Machine-learning estimates, not calculations

According to ML-estimated r²SCAN+rVV10, AlGaN2(010) [wurtzite (10-10)] on top of Cu2MgSiSe4(010) has a separation work of 0.68 J m-2. According to ML-estimated r²SCAN+rVV10, P-6m2 WC(11-20) on C2/c Pd5B2(100) has a separation work of 4.44 J m-2. According to ML-estimated r²SCAN+rVV10, Mg(10-11) on top of BaMg2Sb2(10-11) (remark: this method failed a lab check: work of separation) has a separation work of 0.65 J m-2. According to ML-estimated r²SCAN+rVV10, cubic LaAlO3(110) on top of rhombohedral GeTe(11-20) has a separation work of 0.47 J m-2. According to ML-estimated r²SCAN+rVV10, Cu6Sn5(110) on top of TiAl(101) has a separation work of 2.7 J m-2. At the ML-estimated r²SCAN+rVV10 level, the interface between Sc(0001) and Ti-terminated 312 MAX-structured Ti3SiC2(0001) (remark: this method has passed no lab check, and failed one on pairs that react) shows an ideal work of separation (W_sep) of 3.12 J m-2. According to ML-estimated r²SCAN+rVV10, the interface between Li(110) and CrB-structured TaB(111) (remark: this method has passed no lab check, and failed one on pairs that react) has an ideal work of separation (W_sep) of 2.28 J m-2. According to ML-estimated r²SCAN+rVV10, Fd-3m ZrW2(100) on Pnma MoO3(100) (remark: this method failed a lab check: work of separation) has a separation work of 4.23 J m-2. At the ML-estimated r²SCAN+rVV10 level, R-3m RbLaO2(10-14) on R-3m TlSbTe2(0001) shows a separation work of 0.34 J m-2. At the ML-estimated r²SCAN+rVV10 level, Ti5Al2C3(0001) on top of CeO2(110) (remark: this method failed a lab check: work of separation) shows a separation work of 3.44 J m-2. At the ML-estimated r²SCAN+rVV10 level, MgPdF6(0001) on top of Rb2S(111) shows a separation work of 1.12 J m-2. At the ML-estimated r²SCAN+rVV10 level, TiO(20-1) on top of KHoS2(10-14) (remark: this method failed a lab check: work of separation) shows a separation work of 1.23 J m-2.